* triclinic Mn8O40Si15Ti in P-1: ML-r2SCAN+U stiffness coefficient c66 66.3 GPa
* tetragonal InNb2RuSn in P4/mmm: ML-r²SCAN interband part of Im ε(ω) at a photon energy of 1.25 eV 26.0
* YIn2Se4 in P-6m2: ML-r2SCAN+rVV10 ρλ along the worst axis 94 ×10⁻¹⁶ Ω m²
* Ge0.47Te0.13Se0.24S0.16 glass: ML-r2SCAN+rVV10 (remark: a learned potential made the glass) average coordination number 2.9
* hexagonal ReSi2 in P6_3/mmc: ML-r²SCAN lowest plasmon excitation energy 21.4 eV
* tetragonal Ni9ScTc2 in P4/mmm: ML-r²SCAN R(450 nm) 64.5 %
* LiCd2Al5O10 in P1: ML-HSE estimated SOC-corrected band gap 4.39 eV
* cubic Au3LaO12Sc4 in Im-3: ML-r²SCAN stiffness coefficient c44 85.4 GPa
* orthorhombic Sc5Sr in Cmcm: ML-r²SCAN σ_abs/V for a small spherical nanoparticle in water at λ = 700–1350 nm 6.16 μm²/μm³
* triclinic CaIn2MoO6 in P1: ML-r2SCAN+U d ln M/d ln V 0.15
* CuZn5 in P-62m: ML-r²SCAN cohesive energy 1.99 eV/atom
* tetragonal GeN2Sc5 in I4_1md: ML-r²SCAN ρλ along the worst axis 41.3 ×10⁻¹⁶ Ω m²
* ScMg2TaN4 in Pmn21: ML-r²SCAN ⟨ħω_LO⟩ 85.5 meV
* monoclinic B6Ni2Pt in C2/m: ML-r2SCAN+rVV10 σ_abs/V for a small spherical nanoparticle in water at λ = 700–1350 nm 6.03 μm²/μm³
* trigonal HgOP2Sn2 in P-3m1: ML-r2SCAN+rVV10 mass per unit volume 6.29 g/cc
* monoclinic Ge12N14O3 in Cm: ML-r²SCAN electronic contribution to the polarizability 42.1 Å³ per formula unit